{"formula": "Ba1 O3 Zn2", "sg": "Immm, #71", "case": "Cl atom occupying an O lattice site (Cl_{O})", "xc": "ML-HSE06 hybrid DFT", "remark": "further charges may be stable", "charge-state transition level (+/0) referenced to the VBM [eV]": 3.17}
{"formula": "Ca1 La2 O6 Pb1", "sg": "P21/c, #14", "xc": "ML-r2SCAN meta-GGA", "predicted band-gap energy [eV]": 3.04}
{"formula": "amorphous Ta65Sr35 oxide", "xc": "ML-r2SCAN+rVV10", "remark": "a learned potential made the glass", "E [GPa]": 72}
{"formula": "Ir3Cu/a-HfO2", "xc": "ML-r2SCAN meta-GGA", "remark": "a learned potential made the glass", "W_sep (unrelaxed) [J/m^2]": 1.88}
{"formula": "Cu4 Dy3 Sn4", "sg": "Immm, #71", "xc": "ML-r2SCAN meta-GGA", "plasma frequency [eV]": 3.15}
{"formula": "melt-quenched amorphous SiYON (30.4 at.% Si, 7.1 at.% Y, 44.3 at.% O and 18.1 at.% N)", "xc": "ML-r2SCAN meta-GGA", "remark": "a learned potential made the glass", "predicted band gap Eg including band-tail states [eV]": 3.66}
{"formula": "Be18 Ge2 O24 Si1", "sg": "P3, #143", "xc": "ML-r2SCAN meta-GGA", "mh* [m0]": 5.0}
{"formula": "F4 Sn1 Sr1", "sg": "P4/nmm, #129", "xc": "ML-r2SCAN+rVV10", "predicted band-gap energy [eV]": 3.72}
{"formula": "B5 Ni3 O14 Sc1 Si1", "sg": "R-3, #148", "case": "Sc–Ni antisite pair, charge: 0", "xc": "ML-r2SCAN meta-GGA", "close anti-site pair energy [eV]": 0.87}
{"formula": "Cr1 Ge16 O48 Ti7(01-1) surface", "sg": "P-1, #2", "xc": "ML-r2SCAN meta-GGA", "γ_surf [J/m^2]": 1.04}
{"formula": "Eu1 F8 Lu2", "sg": "C2/m, #12", "xc": "ML-r2SCAN meta-GGA", "ΔEf [eV atom⁻¹]": -3.92}
{"formula": "ScGe2(010)/cubic GaN(110) stack", "xc": "ML-r2SCAN+rVV10", "remark": "this method failed a lab check", "work per unit area to separate the interface into two free surfaces [J/m^2]": 2.25}